TaCo3Sb4MoO18 (P21/c)
functional: ML-r2SCAN+U and HSE06
ε_ionic: 12.9

Ru2OBr8 (P1)
functional: ML-r2SCAN+U+rVV10 and HSE06
ε_ionic: 1.96

ZnGa2TiO6 (Ama2)
functional: ML-r2SCAN+U and HSE06
ε_ionic: 12.1

Sr2MnTa2O8 (C2/c)
functional: ML-r2SCAN+U and HSE06
ε_ionic: 14.5

Gd2Cu(SO4)2(MoO3)2 (P-1)
functional: ML-r2SCAN+U and PBEsol+U
ε_ionic: 6.9

SrNbSbO6 (P312)
functional: ML-r2SCAN
ε_ionic: 10.8

ordered In4Si0.5Sn0.5O8 (C2)
functional: ML-r2SCAN
ε_ionic: 8.9

SrNiVO(PO4)2 (Pnma)
functional: ML-r2SCAN+U and HSE06
ε_ionic: 5.6

ordered Na0.75Li0.25NiO2 (C2/m)
functional: ML-r2SCAN+U and HSE06
ε_ionic: 5.5

SnPd2O6 (P-31m)
functional: ML-r2SCAN+rVV10 and HSE06
ε_ionic: 5.5

SrGe7As12 (R-3)
functional: ML-r2SCAN
ε_ionic: 5.9

FeAs(PO4)2F2 (P-1)
functional: ML-r2SCAN+U and HSE06
ε_ionic: 3.73

CaCo2(PO4)2 (P-3)
functional: ML-r2SCAN+U and HSE06
ε_ionic: 4.41

MgGa10O16 (R3m)
functional: ML-r2SCAN
ε_ionic: 7.2

Tl2CdSnTe4 (I-42m)
functional: ML-r2SCAN and r2SCAN+rVV10
ε_ionic: 14.9

Er3O2Br5 (Pnma)
functional: ML-r2SCAN
ε_ionic: 6.2

KCaInCuSi2O8 (P-1)
functional: ML-r2SCAN
ε_ionic: 5.6

Ho2Sn2O7 (Fd-3m)
functional: ML-r2SCAN
ε_ionic: 14.4

Mg3Cr2O7 (Cmc21)
functional: ML-r2SCAN+U and HSE06
ε_ionic: 18.7

Al5As3Se3 (I222)
functional: ML-r2SCAN
ε_ionic: 2.46

MnGa4O8 (C2/m)
functional: ML-r2SCAN+U and HSE06
ε_ionic: 7.6

Pb2YSbO6 (C2/m)
functional: ML-r2SCAN
ε_ionic: 55

RaAlSiH (P3m1)
functional: ML-r2SCAN
ε_ionic: 6.2

PbB2O4 (P-1)
functional: ML-r2SCAN and r2SCAN+rVV10
ε_ionic: 9.9

Rb2LiAl2GaF12 (P1)
functional: ML-r2SCAN
ε_ionic: 4.7

CdPtF6 (R-3)
functional: ML-r2SCAN+U and HSE06
ε_ionic: 2.34

BaCa2MnF9 (R3m)
functional: ML-r2SCAN
ε_ionic: 7.3

MgSc2S4 (Fd-3m)
functional: ML-r2SCAN
ε_ionic: 7.5

Bi2Mo3O12 (Pba2)
functional: ML-r2SCAN and HSE06
ε_ionic: 19.5

ordered CaZr0.2Ti0.8O3 (Cmm2)
functional: ML-r2SCAN
ε_ionic: 114

SrCl2 (Pnma)
functional: ML-r2SCAN
ε_ionic: 4.9

SrPb2In6O12 (P-6)
functional: ML-r2SCAN
ε_ionic: 21.6